B2 Ba1 F1 H1 O8 Si2(1-11) surface (P1); ML-DFT (r2SCAN); ionization energy: 6.78 eV